Estimated by a model fitted to DFT

Within ML-estimated r2SCAN+rVV10, cubic TiC (100) on a perovskite CaSnO3 (010) substrate (remark: this method failed a lab check: work of separation) is found to have an ideal work of separation (W_sep) of 1.26 J m⁻².